At the ML-r2SCAN level, Sb2Se5 (C2/m) shows a frequency of the highest polar LO mode of 247 cm-1.

At the ML-r2SCAN+rVV10 and r2SCAN level, KBa3PbBi (Pmc2_1, #26) shows a frequency of the highest polar LO mode of 125 cm-1.

According to ML-r2SCAN, Sn2Pd(SeO3)4 (P3m1, #156) has a frequency of the highest polar LO mode of 843 cm-1.

At the ML-r2SCAN+rVV10 and r2SCAN level, SiAs2 (Pbam, #55) shows a frequency of the highest polar LO mode of 437 cm-1.

According to ML-r2SCAN and r2SCAN+rVV10, Cs2Fe3Se4 (Fmmm, #69) has a frequency of the highest polar LO mode of 273 cm-1.

According to ML-r2SCAN and r2SCAN+rVV10, Ag2MgSnTe4 (I-42m, #121) has a frequency of the highest polar LO mode of 255 cm-1.

According to ML-r2SCAN, AgCdPS4 (Pc, #7) has a frequency of the highest polar LO mode of 567 cm-1.

According to ML-r2SCAN, Ba2MgO2Cl2 (P2/m, #10) has a frequency of the highest polar LO mode of 622 cm-1.

According to ML-r2SCAN, MgMoO4 (P-1, #2) has a frequency of the highest polar LO mode of 1013 cm-1.

According to ML-r2SCAN, CaWSe4 (I-42m, #121) has a frequency of the highest polar LO mode of 315 cm-1.

At the ML-r2SCAN+rVV10 and r2SCAN level, Al2TeS2 (I41md) shows a frequency of the highest polar LO mode of 495 cm-1.

At the ML-r2SCAN and r2SCAN+rVV10 level, MgCl2 (Pnnm, #58) shows a frequency of the highest polar LO mode of 378 cm-1.

According to ML-r2SCAN+rVV10 and PBEsol+U, Y2MnS4 (Fd-3m) has a frequency of the highest polar LO mode of 344 cm-1.

At the ML-r2SCAN and r2SCAN+rVV10 level, Lu2PoTeBrCl (C2/m) shows a frequency of the highest polar LO mode of 263 cm-1.

At the ML-r2SCAN+rVV10 and r2SCAN level, NaHoS2 (R-3m, #166) shows a frequency of the highest polar LO mode of 316 cm-1.

At the ML-PBEsol+U level, Ca2CoO4 (I4_1/amd, #141) shows a frequency of the highest polar LO mode of 749 cm-1.

At the ML-r2SCAN+rVV10 and r2SCAN level, ZnGa2S2Se2 (C2, #5) shows a frequency of the highest polar LO mode of 366 cm-1.

According to ML-r2SCAN and r2SCAN+rVV10, Sb2InAgTe2Se2 (C2, #5) has a frequency of the highest polar LO mode of 198 cm-1.

At the ML-r2SCAN and r2SCAN+rVV10 level, Ba5Ca3Te2Se6 (P-3, #147) shows a frequency of the highest polar LO mode of 227 cm-1.

At the ML-r2SCAN+rVV10 and r2SCAN level, K2AuSb (Cmcm, #63) shows a frequency of the highest polar LO mode of 189 cm-1.

According to ML-r2SCAN and r2SCAN+rVV10, Ge4SiSe6 (Cc) has a frequency of the highest polar LO mode of 454 cm-1.

According to ML-r2SCAN, Cu2NiO4 (I4_1/amd, #141) has a frequency of the highest polar LO mode of 700 cm-1.

According to ML-r2SCAN, Zr3Ge2I12F4 (Fm-3m) has a frequency of the highest polar LO mode of 479 cm-1.

At the ML-r2SCAN+U and HSE06 level, Sr2YBO6 (Fm-3m) shows a frequency of the highest polar LO mode of 1229 cm-1.

At the ML-r2SCAN level, Rb2ZrO3 (Cmcm) shows a frequency of the highest polar LO mode of 751 cm-1.

According to ML-r2SCAN and r2SCAN+rVV10, Ra3Na3P2H18Ir4 (P-4m2, #115) has a frequency of the highest polar LO mode of 2094 cm-1.

At the ML-r2SCAN level, Ba4AlTaSe8 (Cmmm, #65) shows a frequency of the highest polar LO mode of 378 cm-1.

According to ML-r2SCAN and r2SCAN+rVV10, AlSe2 (C2/m, #12) has a frequency of the highest polar LO mode of 393 cm-1.

According to ML-r2SCAN, SrPb2O3 (Pnma) has a frequency of the highest polar LO mode of 564 cm-1.

At the ML-r2SCAN and r2SCAN+rVV10 level, KInP2 (P2_1, #4) shows a frequency of the highest polar LO mode of 389 cm-1.

According to ML-r2SCAN and HSE06, NaPaO2(CO3) (Pmn2_1, #31) has a frequency of the highest polar LO mode of 1618 cm-1.

According to ML-r2SCAN, KCrSnS4 (Pm, #6) has a frequency of the highest polar LO mode of 368 cm-1.